ML-r2SCAN+U predicts that Mg2V4O9 (space group P-1) has a formation energy per atom of -2.67 eV atom⁻¹.

ML-r2SCANh gives Ba3Y3Th2Ag3S13 (space group Cmcm) (remark: without LO-TO splitting) a maximum zone-center phonon frequency (no LO-TO splitting) of 343 1/cm.

ML-HSE06 + SOC gives In0.125Ga0.875Sb/Hg0.0625Zn0.8125Mg0.125Te on GaSb(001) (remark: this method failed a lab check) a VBO (first layer relative to the second layer) of 0.78 eV.

ML-r2SCAN+U+rVV10 gives Cu16O15(OLi)2 (space group P-1) a formation energy per atom of -0.90 eV atom⁻¹.

ML-r2SCAN+rVV10 gives the 1L Bi2Se3/ZrC(100) interface an energy per unit area to separate the interface into unrelaxed slabs of 0.57 J/m².

ML-r2SCAN predicts that Li in Mo at 500 K has a grain-boundary segregation free energy ΔG_seg of -0.59 eV.

ML-r2SCAN+rVV10 gives P-31m InSiTe3(0001) on Fm-3m CaF2(111) (remark: this method failed a lab check) an interface separation energy of 0.23 J/m².

ML-r2SCAN+rVV10 with HSE06 band edges gives the Pb(001)/rutile-type TiO2(100) interface an n-type Schottky barrier of 0.32 eV.